Machine-learning estimates, not calculations

hexagonal Mg (10-10) covered by tetragonal MnIr (110) by ML-r2SCAN+rVV10 -> work of separation 3.07 J/m²
SiO2 (101) [I-42d] covered by orthorhombic SrCaSi (100) by ML-r2SCAN+rVV10 -> work of separation 2.23 J/m²